{"compound": "AgCd2InS4", "space_group": "I-42m, tetragonal", "system": "point defect Mn_In", "method": "ML-HSE06", "remark": "further charges may be stable", "(0/1−) thermodynamic transition level above the valence band edge [eV]": 0.5}
{"compound": "CsMgVO4", "space_group": "Pnma, orthorhombic", "system": "point defect Cs_Mg", "method": "ML-DD-RSH-CAM", "remark": "further charges may be stable", "(0/1−) thermodynamic transition level above the valence band edge [eV]": 3.0}
{"compound": "Cu5FeAl2Cr2O10", "space_group": "C2/m, monoclinic", "system": "point defect P_Cr", "method": "ML-DD-RSH-CAM", "remark": "further charges may be stable", "(0/1−) thermodynamic transition level above the valence band edge [eV]": 3.3}
{"compound": "Os2Si3", "space_group": "Pbcn, orthorhombic", "system": "point defect B_Si", "method": "ML-HSE06", "remark": "further charges may be stable", "(0/1−) thermodynamic transition level above the valence band edge [eV]": 0.0}
{"compound": "melilite-type Ba2ZnGe2O7", "system": "point defect Al_Ge", "method": "ML-r2SCAN with HSE06 band edges", "remark": "further charges may be stable", "(0/1−) thermodynamic transition level above the valence band edge [eV]": 1.5}
{"compound": "CuIn3P2Te2", "space_group": "P-4m2, tetragonal", "system": "point defect Mg_In", "method": "ML-HSE06", "remark": "further charges may be stable", "(0/1−) thermodynamic transition level above the valence band edge [eV]": 0.1}
{"compound": "BaIn2Se4", "space_group": "Fddd, orthorhombic", "system": "point defect N_Se", "method": "ML-r2SCAN+rVV10 with HSE06 band edges", "remark": "further charges may be stable", "(0/1−) thermodynamic transition level above the valence band edge [eV]": 0.9}
{"compound": "CsKReF6", "space_group": "P-31c, trigonal", "system": "point defect Cs_i", "method": "ML-r2SCAN with HSE06 band edges", "remark": "further charges may be stable", "(0/1−) thermodynamic transition level above the valence band edge [eV]": 4.1}
{"compound": "BiGa3(BO3)4", "space_group": "R32, rhombohedral", "system": "point defect Fe_Bi", "method": "ML-DD-RSH-CAM", "remark": "further charges may be stable", "(0/1−) thermodynamic transition level above the valence band edge [eV]": 3.3}
{"compound": "Ru3Al2Si3", "space_group": "P-1, triclinic", "system": "point defect Mg_Al", "method": "ML-HSE06", "remark": "further charges may be stable", "(0/1−) thermodynamic transition level above the valence band edge [eV]": 0.0}
{"compound": "YF3", "space_group": "P6_3/m, hexagonal", "system": "point defect H_i", "method": "ML-HSE06", "remark": "further charges may be stable", "(0/1−) thermodynamic transition level above the valence band edge [eV]": 7.2}
{"compound": "TiGeN2", "space_group": "Pna2_1, orthorhombic", "system": "point defect Ge_N", "method": "ML-HSE06", "remark": "further charges may be stable", "(0/1−) thermodynamic transition level above the valence band edge [eV]": 1.0}
{"compound": "HgIn4As4Se", "space_group": "R3m", "system": "S on As's site", "method": "ML-r2SCAN+rVV10 with HSE06 band edges", "remark": "further charges may be stable", "(0/1−) thermodynamic transition level above the valence band edge [eV]": 0.8}
{"compound": "LiInMo3O8", "space_group": "P3m1, trigonal", "system": "point defect Cl_O", "method": "ML-r2SCAN with HSE06 band edges", "remark": "further charges may be stable", "(0/1−) thermodynamic transition level above the valence band edge [eV]": 2.5}
{"compound": "Cd4Ga2Cu2PbS10", "space_group": "P1, triclinic", "system": "point defect V_Ga", "method": "ML-HSE06", "remark": "further charges may be stable", "(0/1−) thermodynamic transition level above the valence band edge [eV]": 0.5}
{"compound": "ZnGeP2", "space_group": "I-42d, tetragonal", "system": "point defect P_Zn", "method": "ML-HSE06", "remark": "further charges may be stable", "(0/1−) thermodynamic transition level above the valence band edge [eV]": 1.4}